ML-r²SCAN+rVV10 shifted to the HSE06 gap gives C₁₂H₁₀N₁₀Zn (space group No. 2) an absorption threshold for vertical transitions at α = 1 μm⁻¹ of 4.3 eV.
ML-r²SCAN+U shifted to the HSE06 gap gives SrSnMnF6 (space group P312) an absorption threshold for vertical transitions at α = 1 μm⁻¹ of 5.0 eV.
ML-r²SCAN+rVV10 shifted to the HSE06 gap predicts that Cl₄EuSr (space group No. 123) has an absorption threshold for vertical transitions at α = 1 μm⁻¹ of 4.0 eV.
ML-r²SCAN shifted to the HSE06 gap predicts that Ag₂O₃Ti (space group No. 4) has an absorption threshold for vertical transitions at α = 1 μm⁻¹ of 2.9 eV.
ML-r²SCAN+U shifted to the HSE06 gap gives Cl₅KU (space group No. 15) an absorption threshold for vertical transitions at α = 1 μm⁻¹ of 4.0 eV.
ML-r²SCAN+rVV10 shifted to the HSE06 gap predicts that C₁₃H₂₀N₂O (space group No. 2) has an absorption threshold for vertical transitions at α = 1 μm⁻¹ of 4.8 eV.
ML-r²SCAN+rVV10 shifted to the HSE06 gap gives Al₄CaMgS₄Te₄ (space group No. 92) an absorption threshold for vertical transitions at α = 1 μm⁻¹ of 3.3 eV.
ML-r²SCAN shifted to the HSE06 gap gives Bi₂F₄S (space group No. 136) an absorption threshold for vertical transitions at α = 1 μm⁻¹ of 2.4 eV.
ML-r²SCAN shifted to the HSE06 gap with spin–orbit coupling predicts that Bi₄BrCl₃O₄ (space group No. 99) has an absorption threshold for vertical transitions at α = 1 μm⁻¹ of 3.3 eV.
ML-r²SCAN shifted to the HSE06 gap predicts that AgBBrC₃F₉ (space group No. 198) has an absorption threshold for vertical transitions at α = 1 μm⁻¹ of 6.8 eV.
ML-r²SCAN shifted to the HSE06 gap gives F₅Mg₂ (space group No. 64) an absorption threshold for vertical transitions at α = 1 μm⁻¹ of 4.2 eV.
ML-r²SCAN shifted to the HSE06 gap gives FrLiHfF6 (space group P-31c) an absorption threshold for vertical transitions at α = 1 μm⁻¹ of 9.2 eV.
ML-r²SCAN+rVV10 shifted to the HSE06 gap gives CdClH₃I₂O (space group No. 164) an absorption threshold for vertical transitions at α = 1 μm⁻¹ of 3.7 eV.
ML-r²SCAN+rVV10 shifted to the HSE06 gap predicts that Cl₈Pb₂Zr (space group No. 12) has an absorption threshold for vertical transitions at α = 1 μm⁻¹ of 4.2 eV.
ML-r²SCAN shifted to the HSE06 gap predicts that Mo₂Na₂O₈Pd (space group No. 2) has an absorption threshold for vertical transitions at α = 1 μm⁻¹ of 3.4 eV.
ML-r²SCAN+U shifted to the HSE06 gap predicts that Be₂CHfO₆ (space group No. 14) has an absorption threshold for vertical transitions at α = 1 μm⁻¹ of 6.4 eV.
ML-r²SCAN+rVV10 shifted to the HSE06 gap gives BrFSn (space group No. 62) an absorption threshold for vertical transitions at α = 1 μm⁻¹ of 3.9 eV.
ML-r²SCAN shifted to the HSE06 gap gives ZrSc3Nb4Sn8Pd8 (space group P1) an absorption threshold for vertical transitions at α = 1 μm⁻¹ of 0.9 eV.
ML-r²SCAN+rVV10 shifted to the HSE06 gap gives Cl₄IIn (space group No. 1) an absorption threshold for vertical transitions at α = 1 μm⁻¹ of 3.3 eV.
ML-r²SCAN+rVV10 shifted to the HSE06 gap gives As₃K₁₀Mg₁₀P₅Sb₂ (space group No. 10) an absorption threshold for vertical transitions at α = 1 μm⁻¹ of 2.0 eV.
ML-r²SCAN+rVV10 shifted to the HSE06 gap predicts that CeCs₂P₂Se₇ (space group No. 5) has an absorption threshold for vertical transitions at α = 1 μm⁻¹ of 2.9 eV.
ML-r²SCAN+U+rVV10 shifted to the HSE06 gap predicts that Cl₆Cs₂Li₂Sn (space group No. 12) has an absorption threshold for vertical transitions at α = 1 μm⁻¹ of 4.4 eV.
ML-r²SCAN+rVV10 shifted to the HSE06 gap predicts that C₁₀H₁₀F₂N₆O (space group No. 2) has an absorption threshold for vertical transitions at α = 1 μm⁻¹ of 4.5 eV.
ML-r²SCAN shifted to the HSE06 gap gives B₆Br₃N₆NaRb₂ (space group No. 194) an absorption threshold for vertical transitions at α = 1 μm⁻¹ of 5.1 eV.
ML-r²SCAN+U shifted to the HSE06 gap predicts that TlNb(CO3)2 (space group R-3) has an absorption threshold for vertical transitions at α = 1 μm⁻¹ of 3.7 eV.
ML-r²SCAN shifted to the HSE06 gap gives H₆Li₂O₆Pb (space group No. 14) an absorption threshold for vertical transitions at α = 1 μm⁻¹ of 4.4 eV.
ML-r²SCAN shifted to the HSE06 gap with spin–orbit coupling gives Al₃Cu₂NaPo₄Se₂ (space group No. 63) an absorption threshold for vertical transitions at α = 1 μm⁻¹ of 1.4 eV.
ML-r²SCAN shifted to the HSE06 gap predicts that Li₃O₆Sr₂Ta (space group No. 12) has an absorption threshold for vertical transitions at α = 1 μm⁻¹ of 5.8 eV.
ML-r²SCAN+U shifted to the HSE06 gap gives CaCoIn₂O₆ (space group No. 14) an absorption threshold for vertical transitions at α = 1 μm⁻¹ of 2.8 eV.
ML-r²SCAN shifted to the HSE06 gap gives KO₈W₂Y (space group No. 13) an absorption threshold for vertical transitions at α = 1 μm⁻¹ of 5.3 eV.
ML-r²SCAN+rVV10 shifted to the HSE06 gap predicts that AuSScTe (space group No. 57) has an absorption threshold for vertical transitions at α = 1 μm⁻¹ of 1.5 eV.
ML-r²SCAN shifted to the HSE06 gap with spin–orbit coupling predicts that Bi₄O₁₁Ta₂ (space group No. 2) has an absorption threshold for vertical transitions at α = 1 μm⁻¹ of 3.8 eV.